compound  functional  remark  work of adhesion W_ad for rigid separation [J/m^2]
Re3Hf/a-Al2O3 stack, interfacial oxygen 4.5 nm⁻²  ML-r2SCAN  a learned potential made the glass  2.8
CrHf/a-HfO2 stack  ML-r2SCAN  a learned potential made the glass  3.7
crystalline copper/a-SiO2 stack  ML-r2SCAN  a learned potential made the glass  0.2
OsBa on amorphous HfO2  ML-r2SCAN  a learned potential made the glass  2.1